Surrogate-model predictions

Formula & Symmetry & System & Method & Remark & Result \\
\hline
HfO2 & Pca21 & B on Hf's site next to Na on Hf's site & surrogate hybrid DFT (HSE06) & shallow levels aren't counted & E(−/2−) - E$_{VBM}$ 1.36 eV \\
4H-SiC & - & substitutional N impurity at the C site neighboring interstitial Be & estimated hybrid DFT (HSE06) & shallow levels aren't counted & E(3+/+) - E$_{VBM}$ 1.23 eV \\